Neural-network predictions for possibly hypothetical materials.

K2CaPaSe4 [P2/m] was studied in ML-r2SCAN+rVV10, where its mean electron mass equals 5.5 electron masses. Within ML-r²SCAN, Na3PO3S [P-4m2] is found to have a mean electron mass of 0.46 electron masses.